About these data: all values are estimated by a machine-learned model of the named method and are neither calculated nor measured. Some random noise has been added.

For the segregation energy of interstitial Ag at the Eu (bcc)/SiGe (001) interface (remark: an idealized interface), ML-estimated r2SCAN yields -3.7 eV.
Based on ML-estimated HSE06, the Eb (positive = bound) for neutral defects for the (V_N + Pt_Si) complex in β-silicon nitride (No. 176) is estimated at about 6.2 eV.
ML-estimated HSE06 predicts the binding energy E_b (neutral pair from neutral constituents, > 0 is attractive) for a Ta(Si)-Ni(Ge) pair in zincblende Si₀.₅Ge₀.₅ (compositionally ordered alloy) to be 2.24 eV.
Checked the ML-estimated r²SCAN+rVV10 relaxed work of separation (impurity left on the energetically preferred surface) for the interface between Mo (110) and C-terminated ζ-Fe2N-type W2C (110) containing a sheet density of 3.8e14 C atoms per cm² (remark: this method has passed no lab check, and failed one on pairs that react) and got 3.96 J/m^2.
Checked the ML-estimated HSE06 overall cluster binding energy (all species neutral, positive when more stable than the fully separated parts) for a cluster of four Se substituted next to a vacancy in diamond cubic Si (Fd-3m) and got 10.39 eV.
